Estimates for ideal, clean interfaces

cubic Cu(100) deposited on cubic CoAl(110); estimated r2SCAN+rVV10; work of separation: 3.5 J/m²
cubic HfW2(111) deposited on orthorhombic NiSb2(101); estimated r2SCAN+rVV10; work of separation: 3.2 J/m²
cubic YZn(100) deposited on tetragonal PbClF(001); estimated r2SCAN+rVV10 (remark: this method failed a lab check: work of separation); work of separation: 1.5 J/m²
cubic DyH2(110) deposited on tetragonal NbGa3(001); estimated r2SCAN+rVV10; work of separation: 1.9 J/m²
rhombohedral Ti5Al2C3(0001) deposited on tetragonal MoSi2(001); estimated r2SCAN+rVV10; work of separation: 4.4 J/m²
cubic HfB12(111) deposited on cubic CoAl(111); estimated r2SCAN+rVV10; work of separation: 5.2 J/m²
cubic Ir(100) deposited on hexagonal Zr(10-10); estimated r2SCAN+rVV10; work of separation: 6.4 J/m²
cubic RbCaF3(110) deposited on orthorhombic BaZnOS(110); estimated r2SCAN+rVV10; work of separation: 0.8 J/m²
orthorhombic Ni2Si(100) deposited on orthorhombic Ti2Se(100); estimated r2SCAN+rVV10; work of separation: 3.7 J/m²
rhombohedral Fe2O3(10-11) deposited on rhombohedral Ga2O3(10-11); estimated r2SCAN+rVV10; work of separation: 2.7 J/m²
hexagonal Ti3SiC2(10-12) deposited on tetragonal TiAlN2(001) [rock salt (100)]; estimated r2SCAN+rVV10; work of separation: 2.6 J/m²
NiAl(110) on PdSi(111) (MnP structure); estimated r2SCAN+rVV10 (remark: this method has passed no lab check, and failed one on pairs that react); work of separation: 2.5 J/m²